# Values estimated by a neural network for real and hypothetical materials

We ran ML-HSE06 on Zn4BeTeS4 [I-4m2, no. 119] and found that its predicted band-gap energy (incl. SOC) is 2.5 eV.